Machine-learning estimates, not calculations

Q: What does surrogate HSE06 give for O replacing a C atom next to a Fe interstitial in C [Fd-3m]?
A: The binding energy for O_C(0) + Fe_i(0) → O_C–Fe_i(0) is 4.48 eV.